| compound | symmetry | theory | static k value |
|---|---|---|---|
| SrPd(SeN3)2 | C2/c | ML-r2SCAN | 8.8 |
| SrB2S4 | Pbcn | ML-r2SCAN+rVV10 | 7.9 |